ML-r2SCAN meta-GGA gives the (001) surface plane of Cu2 Li1 P1 S4 (I-42m, #121) a surface energy of 0.43 J/m^2.